Learned estimates of DFT results for materials that may not exist (not first-principles results):

Task: estimate the ML-DFT-r2SCAN result for monoclinic In2Al2MgLi8S11 in No. 14.
Answer: mean lattice thermal conductivity with one isotope of each element at 300 K by the Boltzmann equation in r2SCAN 2.05 W/(m K)

Q: What does ML-DFT-r2SCAN give for the (010) face of monoclinic PdMgAg2O4 in No. 7?
A: The ionization potential is 5.37 eV.

Q: What does ML-DFT-r2SCAN give for glassy Ge–Al–Ta–O (15.2 at.% Ge, 10.8 at.% Al, 7.8 at.% Ta and 66.2 at.% O) (remark: a learned potential made the glass)?
A: The predicted gap with tail states is 3.78 eV.

Q: What does ML-r2SCAN+rVV10 with HSE06 band edges give for the h-BN monolayer/TiSe2 interface (remark: this method failed a lab check)?
A: The electron barrier is 3.99 eV.

Task: estimate the ML-r2SCAN+rVV10 result for glassy KAsSeS (atomic ratio K:As:Se:S = 20:18:35:27) (remark: a learned potential made the glass).
Answer: density 3.68 g/cm³

Task: estimate the ML-r2SCAN+rVV10 result for monoclinic As2Te3 (arsenic telluride) in No. 14 (remark: without LO-TO splitting).
Answer: highest zone-center phonon frequency 225 cm⁻¹

Task: estimate the ML-r2SCAN+rVV10 result for the MoSi2N4 monolayer/Bi(01-12) interface.
Answer: unrelaxed work of separation 0.29 J/m²

Q: What does ML-DFT-r2SCAN give for a neutral vanadium monovacancy in hexagonal VNb4Se8 in No. 194 (at the V-rich extreme)?
A: The formation energy is 2.37 eV.